# ML estimates for possibly hypothetical materials (not first-principles results)

rhombohedral CaPdF<sub>6</sub>(01-12) grown on tetragonal Zr<sub>2</sub>Ni(110), coincidence cell 2
functional: ML-r2SCAN+rVV10
remark: this method failed a lab check
interfacial work of separation: 6.34 J m-2

Fd-3m NdPt2(110) on I41/a BaWO4(001)
functional: ML-r2SCAN+rVV10
remark: this method failed a lab check
interfacial work of separation: 1.20 J m-2